{"formula": "a-SiO₂/a-HfO₂ (oxide layer: 75% Ba + 25% Al)", "xc": "ML-r²SCAN", "remark": "a learned potential made the glass; this method failed a lab check; the HfO2 is largely crystalline", "gate threshold voltage shift [V]": -1.076}
{"formula": "amorphous SiO2/HfO2 with an oxide layer of 50% Nb and 50% Sn", "xc": "ML-r²SCAN", "remark": "a learned potential made the glass; this method failed a lab check; the HfO2 is largely crystalline", "gate threshold voltage shift [V]": -0.159}
{"formula": "a-SiO₂/a-HfO₂ (oxide layer: 75% Ca + 25% V)", "xc": "ML-r²SCAN", "remark": "a learned potential made the glass; this method failed a lab check; the HfO2 is largely crystalline", "gate threshold voltage shift [V]": -0.661}
{"formula": "a-SiO₂/BeO_x/a-HfO₂ (3.6×10¹⁴ Be atoms/cm² in the interlayer)", "xc": "ML-r²SCAN", "remark": "a learned potential made the glass; this method failed a lab check; the HfO2 is largely crystalline", "gate threshold voltage shift [V]": 0.054}
{"formula": "amorphous SiO2/HfO2 with an oxide layer of 75% B and 25% Ta", "xc": "ML-r²SCAN", "remark": "a learned potential made the glass; this method failed a lab check; the HfO2 is largely crystalline", "gate threshold voltage shift [V]": -0.218}
{"formula": "a-SiO₂/a-HfO₂ (oxide layer: 50% B + 50% Ta)", "xc": "ML-r²SCAN", "remark": "a learned potential made the glass; this method failed a lab check; the HfO2 is largely crystalline", "gate threshold voltage shift [V]": -0.218}
{"formula": "amorphous SiO₂/HfO₂ with a mixed-oxide dipole layer (50% Mg, 50% In, 10.9×10¹⁴ cations/cm²)", "xc": "ML-r²SCAN", "remark": "a learned potential made the glass; this method failed a lab check; the HfO2 is largely crystalline", "gate threshold voltage shift [V]": -0.265}
{"formula": "a-SiO₂/a-HfO₂ (oxide layer: 75% Te + 25% Mg)", "xc": "ML-r²SCAN", "remark": "a learned potential made the glass; this method failed a lab check; the HfO2 is largely crystalline", "gate threshold voltage shift [V]": -0.727}